KTcF6 (space group No. 225); ML-r²SCAN; hole eff. mass: 22.6 m_0
MgBa4InAlO8 (space group P21/c); ML-r²SCAN, averaged at 300 K, over all directions; ⟨mh*⟩: 4.5 m_0
Li3Ag3P2S8 (space group P1); ML-r²SCAN; hole eff. mass: 1.54 m_0
ThAsH (space group No. 216); ML-r²SCAN; hole eff. mass: 0.60 m_0
C17H15CdAsO6 (space group C2/c); ML-r²SCAN+rVV10; hole eff. mass: 7.8 m_0
Gd4FeMo3O15 (space group Pnma); ML-r²SCAN+U; hole eff. mass: 11.1 m_0
RbKPaCl6 (space group No. 163); ML-r²SCAN+rVV10; hole eff. mass: 48 m_0
LaAlN3 (space group Cm); ML-r²SCAN; hole eff. mass: 1.46 m_0
In8As7PS32 (space group No. 81); ML-r²SCAN+rVV10; hole eff. mass: 2.99 m_0
TaOI2Br (space group C2/m); ML-r²SCAN; hole eff. mass: 1.18 m_0
Ti2WO7 (space group No. 12); ML-r²SCAN+rVV10; hole eff. mass: 3.14 m_0
TlGaP2S6 (space group No. 2); ML-r²SCAN+rVV10; hole eff. mass: 1.61 m_0
LaMnInTe3 (space group No. 62); ML-r²SCAN+rVV10; hole eff. mass: 0.82 m_0
VO2F (space group No. 14); ML-r²SCAN; hole eff. mass: 5.0 m_0
GeNb2O3(PO4)2 (space group Cc); ML-r²SCAN; hole eff. mass: 4.0 m_0
SrNaSiO4·H2O (space group P21/c); ML-r²SCAN; hole eff. mass: 12.8 m_0
Na3OsN4 (space group No. 13); ML-r²SCAN; hole eff. mass: 4.7 m_0
FrK4CaYbP4O15 (space group No. 164); an ML model of a calculation of effective masses (r²SCAN on HSE06's structure, without spin-orbit coupling); ⟨mh*⟩: 12.4 m_0
K5CuO2Te (space group No. 123); ML-r²SCAN+rVV10; hole eff. mass: 5.1 m_0
SrLa2V8Fe2O25 (space group No. 10); ML-r²SCAN+U; hole eff. mass: 19.2 m_0
BaNi(CO3)2 (space group No. 148); ML-r²SCAN+U; hole eff. mass: 3.4 m_0
BeAl4FeS8 (space group No. 82); ML-r²SCAN; hole eff. mass: 14.2 m_0
MgMnO3 (space group No. 148); ML-r²SCAN, averaged at 300 K, over all directions; ⟨mh*⟩: 5.0 m_0
Be2Zn4Te3Se3 (space group P-1); ML-r²SCAN+rVV10; hole eff. mass: 0.55 m_0